Machine-learned estimates follow: all values approximate what the named method would give, and none is a calculation or measurement. Some random noise has been added.

[ML-predicted DFT-HSE06] The binding energy of the complex (neutral pair from neutral constituents, energy cost of separating the pair) for Ta at a substitutional site paired with vanadium at a substitutional site in diamond cubic silicon is 2.25 eV.
For a Bi substitutional on O next to a B substitutional on La in hexagonal lanthanum(III) oxide (P-3m1), the complex binding energy for neutral defects (positive = bound) at the ML-predicted DFT-HSE06 level of theory is 2.2 eV.
The ML-predicted DFT-r2SCAN number for the segregation energy per dopant atom of the Pd_i defect in the interfacial region of CoSi/Ge(111) (remark: an idealized interface) is -1.5 eV.
This section concerns the complex formed when the Ti_i defect joins a vacancy with two In on neighbouring lattice sites in diamond cubic Si (Fd-3m) (remark: all defects neutral), whose interstitial trapping energy in ML-predicted DFT-HSE06 is 1.4 eV.
The entry for Ru on Ge's site next to interstitial Ni in diamond-cubic Ge (Fd-3m) records the ML-predicted DFT-HSE06 binding energy (positive if they attract) (between neutral defects) as 1.1 eV.
Q: What is the ML-predicted DFT-r2SCAN segregation energy for the Pd_i defect at the interface of Ge(100) with an overlayer of PrYO3 (remark: an idealized interface; a learned potential made the glass)? A: -0.9 eV.
Applied to S_i–Ti_i in zinc-blende InP (F-43m), ML-predicted DFT-HSE06 gives the association energy (neutral pair from neutral constituents, > 0 is attractive) as about 1.32 eV.
Note that the ML-predicted DFT-r2SCAN work of adhesion (energy per area to part the interface into relaxed surfaces, leaving the impurity where the energy is lower) for Ni(111) on ZrN(110) (rock salt type) with 5.6 atoms/nm² of magnesium where the two meet (remark: not checked against measurements) is 3.0 J m⁻².
Our ML-predicted r²SCAN+rVV10 estimate of the relaxed adhesion energy (work per area to split the interface, minimized over which surface keeps the impurity) for Pt(001) on TiO2(100) (rutile structure) with 0.90 ML of zirconium trapped beneath the film (remark: this method failed a lab check: a work of adhesion's change between two substrates) is 1.76 J m⁻².
Property: work of separation after relaxation; system: the In(101)/NbB(010) (CrB type) junction incorporating 9.6e14 atoms/cm² of fluorine (remark: this method has passed no lab check, and failed one on pairs that react); ML-predicted r²SCAN+rVV10 value: about 0.8 J m⁻².
[ML-predicted DFT-HSE06] The binding energy of the complex for neutral defects (positive means attraction) for a P–Cu defect pair (P_{O}–Cu_{i}) in beta-Ga2O3 (C2/m, #12) is 1.84 eV.
In ML-predicted DFT-r2SCAN, the dopant segregation energy (positive if the dopant prefers the semiconductor interior to every interface site) associated with the Hf_i defect at the interface that Si(100) forms with Pb (remark: an idealized interface) is -1.4 eV.
The predicted complex binding energy (positive = bound) for neutral defects for H on S's site next to interstitial W in 2H-WS2 (P63/mmc), using ML-predicted DFT-HSE06, is 1.4 eV.
The ML-predicted DFT-HSE06 data give the pair binding energy (positive if bound) for neutral pair from neutral constituents for a F–Ni defect pair (F_O–Ni_i) in B1 MgO as 1.2 eV.
Note that the ML-predicted r²SCAN+rVV10 interfacial work of separation (both surfaces relaxed, impurity retained by the one that binds it more strongly) for Mg(0001) on LiF(110) (rock salt type) with hydrogen at an areal density of 11.5 nm^-2 trapped beneath the film (remark: this method failed a lab check: a work of adhesion's change between two substrates) is 0.82 J m⁻².
